ML estimates for materials that may not exist:

At the ML-r2SCAN+rVV10 level, TeSbSn2 in R3m shows a D(EF) of 0.42 per eV per atom.

At the ML-DFT-r2SCAN level, Ca3Cu in P-3m1 shows a D(EF) of 0.8 per eV per atom.

According to ML-DFT-r2SCAN, CaMnPdSn2 in P4/nmm has a D(EF) of 0.38 per eV per atom.

According to ML-DFT-r2SCAN, Ba7Nb8O24 in Pm has a D(EF) of 0.22 per eV per atom.

At the ML-DFT-r2SCAN level, Cs2InSnF6 in Fm-3m shows a D(EF) of 0.19 per eV per atom.

At the ML-DFT-r2SCAN level, Sn14Sb3Mo6Ir10Rh6 in Cm shows a D(EF) of 0.33 per eV per atom.

According to ML-r2SCAN+rVV10, BaSrPdPt in Pmmn has a D(EF) of 0.12 per eV per atom.

At the ML-DFT-r2SCAN level, Ca3Zn2Ga9 in Immm shows a D(EF) of 0.30 per eV per atom.